Estimated by a model fitted to DFT

According to estimated r2SCAN, diffusing Cl interstitials [-1] in WS2 (P63/mmc) (bulk 2H) has an activation energy for migration of 1 eV.
According to surrogate HSE06, Ba in interstitial configuration carrying total charge +2 in YF3 (Pnma) (orthorhombic) has a hopping barrier for long-range diffusion of 1.71 eV.
According to ML-estimated r2SCAN, the -1 state of interstitially diffusing Sb in LiTaO3 (R3c) (rhombohedral) has a long-range migration barrier of 0.86 eV.
At the surrogate r2SCAN level, interstitially diffusing P, q = -1 in ZnTe (F-43m) (zinc-blende) shows a kinetic barrier to long-range diffusion of 0.67 eV.
At the surrogate HSE06 level, interstitial molybdenum diffusion in Y3Al5O12 (Ia-3d) (garnet, charge +6) shows an energy barrier for diffusion (excluding formation) of 1.98 eV.
At the estimated r2SCAN level, the interstitial Ge atom carrying total charge -2 in litharge-type SnO shows a rate-limiting migration barrier of 0.97 eV.
At the surrogate r2SCAN level, Si on N moving with a neighbouring V_N in rock-salt TiN shows a hopping barrier for long-range diffusion of 4.03 eV.
According to ML-r2SCAN, mobile interstitial Cr in charge state 0 in germanium has a migration barrier of 0.59 eV.
According to ML-estimated r2SCAN, Lu migration by the vacancy mechanism in C (Fd-3m) (diamond-cubic, on C's site, paired with a vacancy of C, charge 0) has a hopping barrier for long-range diffusion of 9.57 eV.
At the ML-estimated HSE06 level, the interstitial Be atom with charge 0 in CdTe (zinc-blende) shows a kinetic barrier to long-range diffusion of 0.67 eV.
According to estimated HSE06, the Nb interstitial [-1] in SiC (4H) has a rate-limiting migration barrier of 2.45 eV.
According to surrogate r2SCAN, the 0 state of interstitial Pd in AlAs (F-43m) (zinc-blende) has an activation energy for migration of 0.41 eV.
At the ML-estimated HSE06 level, the -3 state of the La_Sc-V_Sc pair in Sc2O3 (bixbyite) shows an activation energy for migration of 2.84 eV.
At the ML-predicted r2SCAN level, Ni_i [+1] in α-Al2O3 shows a rate-limiting migration barrier of 2.09 eV.
At the ML-estimated HSE06 level, the +2 state of Mo interstitial in ZnO (wurtzite) shows a diffusion barrier of 1.3 eV.
At the estimated HSE06 level, zirconium migration by the vacancy mechanism in ZnS (F-43m) (zinc-blende, on Zn's site, paired with a vacancy of Zn, charge -1) shows a rate-limiting migration barrier of 1.65 eV.
According to ML-HSE06, the -1 state of Cl substituting O and migrating via a O vacancy in hexagonal La2O3 has a migration enthalpy of 2.78 eV.
According to ML-predicted r2SCAN, diffusing Al interstitials in the +1 charge state in InP (F-43m) (zinc-blende) has an energy barrier for diffusion (excluding formation) of 1.25 eV.
At the estimated HSE06 level, As_int carrying total charge +5 in zircon, ZrSiO4 shows a long-range migration barrier of 1.62 eV.
According to ML-estimated HSE06, the Ta interstitial in the +3 charge state in In2O3 (bixbyite) has a hopping barrier for long-range diffusion of 1.89 eV.
At the estimated r²SCAN level, interstitial vanadium diffusion in rutile tin dioxide (charge state +5) shows a migration barrier of 0.64 eV.
At the ML-r2SCAN level, interstitial P atoms in charge state +3 in HfO2 (P21/c) (monoclinic) shows a long-range migration barrier of 2.51 eV.
At the surrogate r2SCAN level, He in interstitial configuration in Ir (Fm-3m) (fcc) shows a kinetic barrier to long-range diffusion of 0.37 eV.
At the ML-predicted r2SCAN level, the Pt_Au-V_Au pair in fcc Au shows an activation energy for migration of 1.18 eV.